Neither calculated nor measured, every value below is a machine-learned model's estimate of what the named method would find. Some random noise has been added.

[ML-predicted HSE06] The defect-pair binding energy for the nearest-neighbour configuration of the Cu interstitial and the Cu_i defect in Si2N2O (Cmc21) (remark: all defects neutral) is about 0.8 eV.
Here the pair binding energy (energy of the isolated neutral defects minus that of the neutral pair) for the nearest-neighbour pair of the Cr-on-Zr substitution and the Nb_i defect in ZrSiO4 is given by ML-predicted HSE06 as 7.5 eV.
In the case of the H interstitial adjacent to the S_i defect in zinc-blende BAs (remark: all defects neutral), the defect-defect binding energy from ML-predicted HSE06 is about 2.44 eV.
For the neutral-pair binding energy for bixbyite In2O3 containing substitutional Re on the In site and interstitial vanadium as nearest neighbours, the ML-predicted HSE06 value is 1.8 eV.
In this work, the complex binding energy (sum of the two neutral formation energies minus that of the neutral pair) for the Co_i defect and Sc occupying one N site in adjacent positions in the orthorhombic Si2N2O lattice at the ML-predicted HSE06 level is about 4.9 eV.
As for substitutional Zn on the Si site and the Hf_Si substitutional defect in adjacent positions in the zircon, ZrSiO4 lattice, the complex binding energy (sum of the two neutral formation energies minus that of the neutral pair) with ML-predicted HSE06 comes out at 0.90 eV.
Method: ML-predicted HSE06; property: neutral-pair binding energy (positive when the pair is more stable than its separate neutral parts); structure: Ga2O3 (C2/m) with substitutional Y on the Ga site sitting right next to Br on the O sublattice; value: about -0.06 eV.
The ML-predicted HSE06 number for the defect-pair binding energy of a pair of adjacent defects in monolayer WS2 comprising the Se-on-S substitution and a single Ag adatom (remark: all defects neutral) is 0.1 eV.
System: interstitial Sc as a nearest neighbour of the Pt-on-Si substitution in Si2N2O (Cmc21); functional: ML-predicted HSE06; neutral-pair binding energy: 7.03 eV.
The pair stabilization energy (energy saved by combining two neutral defects into a neutral complex) for an extra Zr atom between lattice sites as a nearest neighbour of Ti at a site normally held by Zn in ZnS (F-43m), according to ML-predicted HSE06, is about 1.3 eV.
